Predictions of a model fitted to DFT for possibly hypothetical materials.

ML-r²SCAN predicts that La2Ni2Fe (C2/c) has a bare plasma frequency ωpl of 1.95 eV.
ML-r²SCAN predicts that melt-quenched amorphous Li–Ge (25 at.% Li and 75 at.% Ge) (remark: a learned potential made the glass) has a ΔE_form of 0.00 eV/atom.
ML-r²SCAN gives PdTeGe (P-6m2) a heat of formation of -0.22 eV/atom.
ML-r²SCAN gives TaTi8CrFe4Sb6 (P-43m) a predicted band-gap energy of 0.00 eV.
ML-r²SCAN+D4 predicts that the (10-11) Sb4TeRu2 surface (R-3m) has a WF of 4.60 eV.
ML-HSE06+SOC gives AlAs0.875Sb0.125/Hg0.625Zn0.25Mg0.125S on InP(001) (remark: this method failed a lab check) a valence-band edge of AlAs0.875Sb0.125 above that of Hg0.625Zn0.25Mg0.125S of 0.70 eV.
ML-r²SCAN+rVV10 predicts that LiLa3In4O12 (Cm) has a shear modulus of 55 GPa.
ML-r²SCAN predicts that the (11-20) CaCuGe surface (P-6m2) has a surface energy γ of 1.06 J/m2.
ML-r²SCAN gives ordered HfGe0.5Si0.5O4 (P-1) an ε(0) of 16.2.
ML-r²SCAN predicts that KSi2O4(OH) (C2/m) has an electron band mass of 0.51 mₑ.
ML-r²SCAN gives a dilute In solute in Mo (Im-3m) a solution enthalpy referenced to the pure solute element of 0.84 eV.
ML-HSE06+SOC gives an In0.9375Ga0.0625As0.9375Sb0.0625/In0.0625Al0.9375As0.9375Sb0.0625 heterostructure, (110) orientation, at the in-plane lattice constant of InAs (remark: this method failed a lab check) a conduction-band edge of In0.0625Al0.9375As0.9375Sb0.0625 above that of In0.9375Ga0.0625As0.9375Sb0.0625 of 0.85 eV.
ML-r²SCAN+rVV10 predicts that In(101) on PdSi(011) (MnP structure) (remark: this method failed a lab check) has an interfacial work of separation of 1.62 J/m2.
an ML model of the study of adsorption in HSE06+D4 (starting from r²SCAN's structures) gives the (131) Zr3OC surface (C2/m) a ΔE_ads(CO) at the HSE06-D4 level of -3.83 eV.
ML-r²SCAN+rVV10 predicts that the (110) BZO surface (Pm-3m) has a surface energy γ of 1.56 J/m2.
ML-r²SCAN with hybrid band edges gives the interface between amorphous AlN0.39O0.91 and AlGaAs2 (remark: a learned potential made the glass; this method failed a lab check) a conduction-band edge of Al1O0.91N0.39 above that of AlGaAs2 of 1.02 eV.